Compound & Symmetry & Theory & Imaginary permittivity ε″ at 633 nm \\
\hline
cubic MgPdCuSn & F-43m, No. 216 & ML-DFT-r2SCAN & 15.7 \\
Nb3Cu2Al4 & C2/m & ML-DFT-r2SCAN & 20.4 \\
LuYTe6 & Amm2 & ML-r²SCAN+rVV10 & 3.6 \\
La3Nb10Cu5Ir6Rh12 & P3m1 & ML-DFT-r2SCAN & 28.1 \\
cubic IrPdBiGe & F-43m, No. 216 & ML-DFT-r2SCAN & 20.1 \\
monoclinic Ba2Au4Ga3 & Pc, No. 7 & ML-DFT-r2SCAN & 16.8 \\
tetragonal Cu3Sn & I4/mmm, No. 139 & ML-DFT-r2SCAN & 15.0 \\
Ni2Au & Immm & ML-DFT-r2SCAN & 18.0 \\
cubic Zr2NiIr & Fm-3m, No. 225 & ML-DFT-r2SCAN & 10.9 \\
InZrNiCu & F-43m & ML-DFT-r2SCAN & 13.8 \\
orthorhombic WV2B4 & Immm, No. 71 & ML-DFT-r2SCAN & 20.3 \\
tetragonal Bi2PdRu & P42/mnm, No. 136 & ML-DFT-r2SCAN & 23.9 \\